Machine-learning estimates for materials that may not exist:

ML-r2SCAN+rVV10 run on AgBeAlTe3 in P21 finished: transverse speed of sound = 2.08 km s⁻¹